Machine-learning estimates, not calculations

- bcc Mo(100) on rock-salt HoS(100): surrogate r2SCAN+rVV10 interface separation energy 2.37 J/m²
- tetragonal Ga2Te5(100) on orthorhombic AgCuS(100): surrogate r2SCAN+rVV10 interface separation energy 0.54 J/m²
- Fm-3m Au(110) on C2/c GdNbO4(110): surrogate r2SCAN+rVV10 (remark: this method failed a lab check: work of separation) interface separation energy 0.87 J/m²
- hexagonal Mg(0001) on tetragonal InBi(102): surrogate r2SCAN+rVV10 interface separation energy 0.8 J/m²
- rock-salt TbAs(100) on monoclinic Ag2SiS3(001): surrogate r2SCAN+rVV10 (remark: this method failed a lab check: work of separation) interface separation energy 0.72 J/m²
- pyrite-type PdAs2(110) on hexagonal C(0001): surrogate r2SCAN+rVV10 interface separation energy 0.31 J/m²
- Fm-3m SrCl2(110) on R-3c AlF3(11-20): surrogate r2SCAN+rVV10 interface separation energy 0.74 J/m²
- R-3m PtCoO2(0001) on Pm-3m NiAl(111): surrogate r2SCAN+rVV10 interface separation energy 5.38 J/m²